Compound; Symmetry; Theory; Bulk resistivity times mean free path along the axis where the product is largest [×10⁻¹⁶ Ω m²]
Y2CoIn8; P4/mmm; ML-r2SCAN; 33.6